ML estimates for known or invented materials:

ML-r2SCAN+rVV10 run on LiYS2 [I41/amd] finished: rigidity modulus = 39 GPa
ML-DFT (PBEsol) run on ScTaCr₂Bi₂ [I4̄2d, tetragonal] finished: rigidity modulus = 43 GPa
ML-r2SCAN meta-GGA run on Y₄Cu₁₅SiSe₁₂ [I4/m, tetragonal] finished: rigidity modulus = 26 GPa
ML-r2SCAN meta-GGA run on FeNi₃H₆ [I4/mcm, tetragonal] finished: rigidity modulus = 61 GPa
ML-r2SCAN+rVV10 run on CsAgIn₄ [P4/nmm, tetragonal] finished: rigidity modulus = 12 GPa
ML-r2SCAN meta-GGA run on Ca₂CoNiN₁₂ [P3m1, trigonal] finished: rigidity modulus = 16 GPa
ML-r2SCAN+rVV10 run on TaS [R3̄m, rhombohedral] finished: rigidity modulus = 38 GPa
ML-r2SCAN meta-GGA run on Mg₄Rh₃Cu [I4/mmm, tetragonal] finished: rigidity modulus = 58 GPa
ML-r2SCAN meta-GGA run on Sr4Si3Ti [Cccm] finished: rigidity modulus = 26 GPa
ML-r2SCAN meta-GGA run on SmZn₃ [Pnma, orthorhombic] finished: rigidity modulus = 38 GPa
ML-r2SCAN meta-GGA run on V5Cr2Co42B18 [P-3m1] finished: rigidity modulus = 139 GPa
ML-r2SCAN+rVV10 run on BaYbTe₂ [R3̄m, rhombohedral] finished: rigidity modulus = 24 GPa